ML-r2SCAN meta-GGA gives the (210) surface of HfZn3Ga3 [P4/mmm] a work function Φ of 4.27 eV.
ML-r2SCAN with HSE06 band edges predicts that TiIr₃ in contact with 4H-SiC(000-1) (remark: this method failed a lab check) has an n-type Schottky barrier height of 1.32 eV.
ML-r2SCAN meta-GGA predicts that a C₁₁H₈IN₃O(-111) slab [P-1] has an E_surf of 0.06 J m-2.
ML-r2SCAN+rVV10 predicts that amorphous La66Al31Ti3 oxide (remark: a learned potential made the glass) has a density ρ of 5.45 g/cm^3.
ML-r2SCAN with hybrid band edges predicts that the GaAs/amorphous Zn₀.₉Hf₀.₁O₁.₁ interface (remark: a learned potential made the glass; this method failed a lab check) has a conduction-band offset ΔEc (Zn₀.₉Hf₀.₁O₁.₁ minus GaAs) of -0.27 eV.
ML-r2SCAN with HSE06 band edges gives a N self-interstitial in ZnZrN₂ [R-3m] (remark: further charges may be stable) a trap level Et − Ev (0/-) of 1.01 eV.
ML-r2SCAN meta-GGA gives Os₃Sr in contact with amorphous HfO₂, with 7 interfacial O atoms per nm² (remark: a learned potential made the glass) a work of separation with slabs frozen at the interface geometry of 2.63 J m-2.
ML-r2SCAN+rVV10 gives C₁₁H₈O₃ [P-1] a hole effective mass mp* of 6.8 mₑ.
ML-r2SCAN+U gives Sr2CuPdO5 [Cmc21] a G-modulus of 45.1 GPa.
ML-r2SCAN meta-GGA predicts that BeCu in contact with BeTe(110) has an interface energy of 1.51 J m-2.
ML-r2SCAN meta-GGA gives CaPtO₃ [Pnn2] a predicted energy gap of 1.16 eV.
ML-r2SCAN with HSE06 band edges gives HfRu in contact with Si(111), with segregated Ga (remark: this method failed a lab check) an n-type Schottky barrier height of 0.51 eV.
ML-r2SCAN meta-GGA predicts that the (10-10) surface of NaTbTe2 [P63/mmc] (remark: 4f levels left out) has a VBM depth below vacuum of 4.99 eV.
ML-r2SCAN+rVV10 predicts that TiO₂(110) [P4₂/mnm] covered by defect chalcopyrite ZnAl₂Se₄(100) (remark: this method failed a lab check) has an interfacial work of separation of 0.27 J m-2.
an ML model of a dielectric-dependent hybrid+SOC predicts that the LaSc₀.₅Al₀.₅O₃/KNbO₃ heterojunction (substrate: Ba₀.₅Ca₀.₅Hf₀.₇₅Ge₀.₂₅O₃(001)) (remark: this method failed a lab check) has a CBM of KNbO₃ relative to LaAl₀.₅Sc₀.₅O₃ of -3.25 eV.
ML-r2SCAN meta-GGA predicts that Mn₄Rh₃Pt [P4/mmm] has a G-modulus of 92 GPa.
ML-r2SCAN meta-GGA predicts that Li₄Al₄Si₅NiMo₂ [R3m] has a bulk modulus K of 109 GPa.
ML-RPBE predicts that a LaSb₃Te₆(10-1) slab [P2₁/m] has a hydrogen adsorption energy calculated with the RPBE functional of 0.88 eV.
an ML model of a learned potential predicts that amorphous germanium-antimony-tellurium (38 at.% Ge, 9 at.% Sb and 53 at.% Te) has a density ρ of 5.62 g/cm^3.
ML-r2SCAN+rVV10 gives CaAl4O7 [C2/c] a CBM effective mass of 0.45 mₑ.
ML-r2SCAN meta-GGA predicts that amorphous Si75Cu9Ti8B8 oxide (remark: a learned potential made the glass) has a static relative permittivity of 4.54.
ML-r2SCAN+rVV10 predicts that Ni₃RuSb₃ [Cc] has a predicted energy gap of 0.00 eV.
ML-r2SCAN+rVV10 gives a V₉Mn₈Fe₂(01-15) slab [R3] a work function Φ of 4.12 eV.
ML-r2SCAN meta-GGA predicts that Y₃Ga₃Al [P-3m1] has an ωp of 2.73 eV.
ML-r2SCAN meta-GGA gives a CaBi₂ZrS₆(01-15) slab [R-3m] a VBM depth below vacuum of 5.69 eV.
ML-r2SCAN meta-GGA gives a neutral Se vacancy in Cs₇Sn₇SbSe₁₂ [R3] (Se-rich) a formation energy E_f of 1.96 eV.
ML-r2SCAN+rVV10 predicts that tetragonal NbPd₃(112) covered by cubic NbC(100), lattice match 3 (remark: this method failed a lab check) has an interfacial work of separation of 2.97 J m-2.
ML-r2SCAN meta-GGA predicts that Be₈Ir₂Pt₃Au [Fmmm] has an ωp of 5.15 eV.
ML-r2SCAN meta-GGA gives Ga₆(BO₃)₅F₃ [P6₃/m] (at 300 K) an isotope-pure lattice thermal conductivity (LTC) of 7.1 W m-1 K-1.
ML-r2SCAN+rVV10 predicts that a-Ge₀.₇₃₉B₀.₁₈₈C₀.₀₇₂:H (31 at.% H, 2.195 g/cm3) (remark: a learned potential made the glass) has an energy of formation ΔEf of 0.22 eV/atom.
ML-HSE06 hybrid DFT predicts that SrCaPo₂ [R-3m] has a predicted energy gap of 2.06 eV.
ML-r2SCAN with HSE06 band edges predicts that a Li-for-Zn substitution in CuZn₂AlS₄ [I-42m] (in the growth that favours it most) (remark: further charges may be stable) has a formation energy with the Fermi level at midgap of -0.25 eV.